Estimates, from a fitted model

ML-estimated high-frequency dielectric constant
potassium tetrachloroborate: 2.52
Cs$_3$SmBr$_6$: 2.74
TiFeBr6: 4.92
CGe$_2$N$_4$: 3.70
Y$_2$Cd$_{0.97}$Co$_{0.03}$O$_4$: 3.72
NaNbPtO$_5$: 5.0
Mg4SiCGe2: 11.9
monoclinic KCu$_4$As$_3$O$_{12}$ [No. 15]: 3.43
K$_6$HfH$_{10}$O$_2$F$_{16}$: 1.87
Si(Tm$_3$O$_5$)$_4$: 3.50
Y$_3$Fe$_3$W$_2$O$_{15}$: 4.94
O$_3$SW: 4.60
GaBi$_3$SbBr$_9$Cl$_6$: 4.39
Cs0.04Rb0.96CoF3: 2.22
Te4Pb2O: 19.0
PbCr$_2$Se$_4$: 11.9
CuH$_4$SO$_5$: 2.67
GaBr$_{2.7}$Cl$_{0.3}$: 3.29
AgCl0.9Br0.1 [Fm-3m]: 4.07
Cd$_{0.94}$Zn$_{0.06}$O: 5.2
LiZnF$_3$: 2.11
CsH$_2$Br$_3$: 2.68
Ge$_2$Sb$_2$O$_4$S: 6.1
As$_2$CoCaO$_7$: 3.16
Pb$_{1.83}$Mg$_{0.5}$Nb$_{1.5}$O$_{6.39}$: 5.7
Hf0.84Y0.16O1.9: 4.30
orthorhombic europium triiodide [No. 62]: 5.5
Mg$_4$CoW$_3$F$_{22}$: 2.11
TbP3O9: 2.58
gallium(I) iodide: 7.6
BaEuAlO$_4$: 3.70
Y$_{0.15}$Lu$_{0.85}$Cl$_3$: 2.96